Estimates from a network trained on simulations for real and hypothetical materials

With ML-DFT-r2SCAN, we obtain for orthorhombic Br2Fe2S (Fmm2, no. 42) an estimated VBM–CBM gap of 0.9 eV.
Calculations on the (021) orthorhombic CrSi2Zr surface (Pbam, no. 55) with ML-DFT-r2SCAN yield a surface energy σ of 1.9 J m-2.
Calculations on the (010) monoclinic La2MgO12Sr2Ti3 surface (P21/c, no. 14) (from the bulk band edges) with ML-DFT-HSE06 yield an ionisation energy of 7.0 eV.
With ML-DFT-r2SCAN, we obtain for the (111) surface of TiPd4AlSi2 (P4/mmm) a WF of 4.6 eV.
With an ML model of a learned potential, we obtain for amorphous Al0.91Mg0.09Ox a density ρ of 2.9 g/cm³.
Calculations on trigonal Ac9Al4B6N24Sc5 (P-3m1, no. 164) with ML-DFT-r2SCAN yield an electron effective mass m* of 0.6 m_0.
Calculations on amorphous Ga82Se18 oxide with ML-DFT-r2SCAN (remark: a learned potential made the glass) yield a static relative permittivity εr of 11.
Calculations on carbon replacing oxygen in rhombohedral O3W (R-3c, no. 167) with ML-DFT-HSE06 (remark: further charges may be stable) yield an acceptor ionization energy (0/-) of 2.2 eV.
With ML-r2SCAN+rVV10 with HSE06 band edges, we obtain for a sulfur vacancy defect in rhombohedral Ca4SSe3 (R3m, no. 160) (under the most favorable growth conditions for the defect) (remark: further charges may be stable) a defect formation energy E^f for a mid-gap Fermi level of 0.5 eV.
With ML-r2SCAN with HSE06 band edges, we obtain for YGa on a CdTe(110) substrate (remark: this method failed a lab check) an Ec − EF at the interface of -0.1 eV.
With ML-r2SCAN with HSE06's shift, we obtain for amorphous Sc72Ti15Bi13 oxide (remark: a learned potential made the glass; this method failed a lab check) an estimated Tauc gap of 4.1 eV.
Calculations on triclinic CuLaO16V2W3 (P-1, no. 2) with ML-PBE0 (remark: without LO-TO splitting) yield a top zone-centre optical mode of 1004 1/cm.
With ML-DFT-HSE06, we obtain for the (010) orthorhombic BaCl4Zn surface (Cmc21, no. 36) (from the bulk band edges) an ionisation energy of 8.2 eV.
With ML-DFT-r2SCAN, we obtain for orthorhombic Ag2Cu8SrY (Pmm2, no. 25) an electrical resistivity at 300 K of 14 μΩ-cm.
Calculations on silicon replacing gallium in hexagonal AgGaO2 (P63/mmc, no. 194) with ML-DD-RSH-CAM (remark: further charges may be stable) yield a trap level Et − Ev (+/0) of 2.7 eV.
Calculations on crystalline AgPt/ZrO2, with 4.5 interfacial O atoms per nm² with ML-DFT-r2SCAN (remark: a learned potential made the glass) yield an unrelaxed work of adhesion of 2.4 J m-2.
With ML-DFT-r2SCAN, we obtain for the (103) tetragonal AsIrMg surface (I4/mmm, no. 139) a surface energy σ of 0.9 J m-2.
Calculations on triclinic BiF6I2 (P-1, no. 2) with ML-r2SCAN+rVV10 yield an electron effective mass m* of 5 m_0.
Calculations on orthorhombic Ca5GeP2 (Cmcm, no. 63) with ML-DFT-r2SCAN yield an incompressibility of 43 GPa.
With ML-DFT-r2SCAN, we obtain for the Ni–Ir exchange defect in orthorhombic IrNd3Ni13Th3 (Pnma, no. 62) (charge: 0) a swap energy ΔE_swap for two nearby atoms of 0.0 eV.
With ML-DFT-r2SCAN, we obtain for tetragonal BaCdMg2S4 (I-4, no. 82) a formation energy per atom of -1.6 eV per atom.
With ML-r2SCAN+U, we obtain for the (011) triclinic Bi2O9S2 surface (P-1, no. 2) a surface energy σ of 0.3 J m-2.
Calculations on the interface of GaSb0.6875P0.3125 with GaSb0.8125As0.1875, pseudomorphic on InAs(001) with ML-HSE06 with spin–orbit coupling (remark: this method failed a lab check) yield a conduction-band offset (GaAs0.1875Sb0.8125 minus GaP0.3125Sb0.6875) of 0.0 eV.
With ML-r2SCAN+rVV10, we obtain for bilayer NbSeS (remark: this method failed a lab check) a W_sep of 0.37 J m-2.